Estimates only: a machine-learned model predicted what each named method would give, and no value below is a calculation or measurement. Some random noise has been added.

Property: binding energy (positive if they attract) (between neutral defects); system: a zirconium–calcium defect pair (Zr<sub>Zn</sub>–Ca<sub>Zn</sub>) in ZnTe; ML-HSE06 value: 0.5 eV.
With ML-HSE06, the binding energy (positive if they attract) (between neutral defects) for a Br substitutional on N complexed with a Ca substitutional on Ga in alpha-GaN is about 3.24 eV.
For the pair binding energy for neutral pair from neutral constituents (> 0 is attractive) for Ti substituting for Zn neighboring Ag at an interstitial site in ZnGaInO4 (P2/m, long-range-ordered alloy), the ML-HSE06 value is -0.2 eV.
The ML-HSE06 result for the E_bind (neutral defects, positive if bound) of Hf replacing Zn adjacent to S replacing Te in zinc telluride is 0.6 eV.
Applied to the C_i-Mg_B associate in h-BN, ML-HSE06 gives the binding energy (positive if they attract) (between neutral defects) as 3.28 eV.
ML-HSE06 puts the binding energy of the complex (neutral defects, > 0 is attractive) for Ag on Zr's site next to La on Si's site in ZrSiO4 (I41/amd) at 1.5 eV.
